At the ML-r²SCAN level, LaSm2Th4N7 (P1, No. 1) shows a bulk modulus B0 of 166 GPa.